Machine-learning estimates, not calculations

1. baddeleyite-type HfO2, Cu on Hf's site next to interstitial Li: ML-predicted HSE06 binding energy, neutral complex from neutral partners 5.7 eV